Q: What does ML-r2SCAN+rVV10 with HSE06 band edges give for B2 TiTc(100)/orthorhombic Ag₃AsS₄(110) (remark: this method failed a lab check)?
A: The E_c − E_F at the interface is 0.67 eV.

Task: estimate the ML-r2SCAN+rVV10 with HSE06 band edges result for Fm-3m TaC(100) on Pnma CaZrO3(010) (remark: this method failed a lab check).
Answer: E_c − E_F at the interface 1.54 eV